A fitted model's guesses for real and hypothetical materials (not simulated directly):

formula & symmetry & method & interband ε2 (2 eV) \\
\hline
Y$_3$PdMg$_2$ intermetallic & No. 123 & ML-r2SCAN & 13.0 \\
Ag$_6$Co intermetallic & No. 148 & ML-r2SCAN & 9.6 \\
rubidium manganese arsenide (Rb$_2$MnAs$_2$) & No. 72 & ML-r2SCAN & 1.59 \\
BaMg2Al & R-3m & ML-r2SCAN & 17.8 \\
Al3Ac2O7 & I4/mmm & ML-r2SCAN & 0.76 \\
La$_6$Pt$_4$Pd intermetallic & No. 121 & ML-r2SCAN & 11.7 \\
Ca7Si2Cu2 & Imm2 & ML-r2SCAN & 13.9 \\
rubidium silver cobalt germanide (Rb$_3$AgCo$_3$Ge$_2$) & No. 189 & ML-r2SCAN & 10.2 \\
CrAuAl2 & Cmmm & ML-r2SCAN & 20.7 \\
V$_4$Zr$_5$Fe intermetallic & No. 123 & ML-r2SCAN & 18.8 \\
IrSn$_4$ intermetallic & No. 88 & ML-r2SCAN & 29.8 \\
SrZn3Ga3 & R-3m & ML-r2SCAN & 28.0 \\